Surrogate-model predictions for real and hypothetical materials (not calculations)

At the ML-HSE06 with spin–orbit coupling level, the Ga0.1875Al0.8125P–Ga0.0625In0.9375P heterointerface, coherently strained to (001)-oriented InP (remark: this method failed a lab check) shows a valence band discontinuity ΔE_v (positive if higher in Al0.8125Ga0.1875P) of -0.04 eV.
At the ML-HSE06 with spin–orbit coupling level, CdSe0.375Te0.625/Hg0.125Cd0.875Te on Cd0.625Mg0.375Te(110) (remark: this method failed a lab check) shows a valence band discontinuity ΔE_v (positive if higher in CdSe0.375Te0.625) of -0.23 eV.
At the ML-HSE06 with spin–orbit coupling level, the GaAs–Ga0.9375In0.0625As heterointerface, coherently strained to (001)-oriented In0.6875Ga0.3125P (remark: this method failed a lab check) shows a valence band discontinuity ΔE_v (positive if higher in GaAs) of 0.02 eV.
At the ML-HSE06 with spin–orbit coupling level, Ge0.875Sn0.125/Si0.34375Ge0.65625 on Si0.5Ge0.5(001) (remark: this method failed a lab check) shows a valence band discontinuity ΔE_v (positive if higher in Ge0.875Sn0.125) of 0.62 eV.
At the ML-HSE06 with spin–orbit coupling level, the Ga0.9375Al0.0625Sb–Al0.5625Ga0.4375As0.4375Sb0.5625 heterointerface, coherently strained to (110)-oriented InP (remark: this method failed a lab check) shows a valence band discontinuity ΔE_v (positive if higher in Al0.0625Ga0.9375Sb) of 0.68 eV.
According to ML-HSE06 with spin–orbit coupling, MgS0.125Te0.875/Cd0.4375Mg0.5625Te on ZnTe(001) (remark: this method failed a lab check) has a valence band discontinuity ΔE_v (positive if higher in MgS0.125Te0.875) of -0.41 eV.
According to ML-HSE06 with spin–orbit coupling, the GaSb0.25As0.75–Al0.25Ga0.75As0.5625Sb0.4375 heterointerface, coherently strained to (001)-oriented AlAs (remark: this method failed a lab check) has a valence band discontinuity ΔE_v (positive if higher in GaAs0.75Sb0.25) of -0.09 eV.
At the ML-HSE06 with spin–orbit coupling level, the Ga0.4375In0.5625As–Al0.625Ga0.375As0.5Sb0.5 heterointerface, coherently strained to (001)-oriented InAs (remark: this method failed a lab check) shows a valence band discontinuity ΔE_v (positive if higher in In0.5625Ga0.4375As) of -0.03 eV.